BaRa2TeO6 (Fm-3m) by ML-r²SCAN+SOC => band gap E_g including spin-orbit coupling (r2SCAN) 4.09 eV